Pd6Te2Si in P-62m
functional: ML-r2SCAN
resistivity times mean free path: 17.0 ×10⁻¹⁶ Ω m²

Ca-La-Pt compound CaLa4Pt4 in I4/m
functional: ML-r2SCAN
resistivity times mean free path: 21.9 ×10⁻¹⁶ Ω m²

Sc-Ta-Fe compound Sc3TaFe8 in R3m
functional: ML-r2SCAN
resistivity times mean free path: 20.5 ×10⁻¹⁶ Ω m²

copper zinc silicide (Cu4Zn3Si) in I4/mmm
functional: ML-r2SCAN
resistivity times mean free path: 9.8 ×10⁻¹⁶ Ω m²

Ru-Sn-Ga-Al compound RuSnGaAl in F-43m
functional: ML-r2SCAN
resistivity times mean free path: 18.0 ×10⁻¹⁶ Ω m²

chromium ruthenium carbide (Cr4RuC4) in R3m
functional: ML-r2SCAN
resistivity times mean free path: 18.0 ×10⁻¹⁶ Ω m²

Ca-Ni-Sn compound Ca4Ni2Sn3 in C2/m
functional: ML-r2SCAN
resistivity times mean free path: 25.8 ×10⁻¹⁶ Ω m²

TaFe4Rh in F-43m
functional: ML-r2SCAN
resistivity times mean free path: 13.7 ×10⁻¹⁶ Ω m²

BaLa7Zn2B12Pd10 in P-4
functional: ML-r2SCAN
resistivity times mean free path: 30.3 ×10⁻¹⁶ Ω m²

Sc-Pd-In compound Sc2Pd9In in P4/mmm
functional: ML-r2SCAN
resistivity times mean free path: 14.6 ×10⁻¹⁶ Ω m²

Ho14Ta4Re7Si3B42 in Pm
functional: ML-r2SCAN
resistivity times mean free path: 39.3 ×10⁻¹⁶ Ω m²

lutetium selenide (LuSe) in Fm-3m
functional: ML-r2SCAN+rVV10
resistivity times mean free path: 10.2 ×10⁻¹⁶ Ω m²

ZnWMo2 in P4/mmm
functional: ML-r2SCAN
resistivity times mean free path: 14.9 ×10⁻¹⁶ Ω m²

Ba-Mg-Co compound Ba2MgCo2 in C2/m
functional: ML-r2SCAN
resistivity times mean free path: 48.6 ×10⁻¹⁶ Ω m²

Nb-Ti-Cu compound NbTiCu in I4mm
functional: ML-r2SCAN
resistivity times mean free path: 9.1 ×10⁻¹⁶ Ω m²

Ti6GeBi2 in P-62m
functional: ML-r2SCAN
resistivity times mean free path: 52.0 ×10⁻¹⁶ Ω m²